ML estimates for materials that may not exist.

Ba2Pd3AgMg4 [P-4m2] | ML-DFT-r2SCAN | imaginary dielectric function ε_2 (interband only) at 2 eV 10